ML-PBEsol+U gives HfPd$_3$Cs$_2$S$_6$ (space group Fmmm, no. 69) a static dielectric constant of 10.6.

ML-r2SCAN meta-GGA gives IrRuNbAg (space group F$\bar{4}$3m, no. 216) a bulk modulus of 239 GPa.

ML-HSE06 hybrid DFT gives amorphous Ge36Sb23Se28Te13 (remark: a learned potential made the glass) an estimated gap without tail states of 1.38 eV.

ML-r2SCAN+U predicts that AlIn$_7$Lu$_6$O$_{21}$ (space group P6$_3$/m, no. 176) has a shear modulus of 67 GPa.

ML-r2SCAN meta-GGA gives the (010) face of AlAu$_{11}$La (space group C2/m, no. 12) a work function of 4.71 eV.

ML-r2SCAN+U gives VPbZnCuO$_6$ (space group P2$_1$/c, no. 14) an estimated band gap of 1.12 eV.

ML-r2SCAN meta-GGA gives amorphous Fe-Co-B (24 at.% Co and 20 at.% B, balance Fe) (remark: a learned potential made the glass) a density of 7.63 g/cm³.

ML-GW (G₀W₀@HSE06) predicts that CaAs (space group P-62m) has an estimated band gap of 0.77 eV.